Estimated by a model fitted to DFT

Compound & System & Method & Migration barrier [eV] \\
\hline
CaF2 & +3 state of Au interstitial, fluorite-type & surrogate r2SCAN & 2.23 \\